Surrogate-model predictions

Calculations on W hopping via vacancies in InP in F-43m (zinc-blende, on In's site, paired with a vacancy of In, charge 0) with ML-estimated HSE06 yield a migration energy of 2.34 eV.

Calculations on Fe_int carrying total charge 0 in GeO2 (rutile) with ML-estimated r2SCAN yield a migration barrier of 0.36 eV.

With ML-predicted r2SCAN, we obtain for Si interstitial, q = +2 in HfZrO4 in Pc (ordered ferroelectric) a migration barrier of 1.54 eV.

Calculations on migration of the vanadium interstitial in rutile SnO₂ (2+ charge state) with ML-predicted r2SCAN yield a migration barrier of 1.01 eV.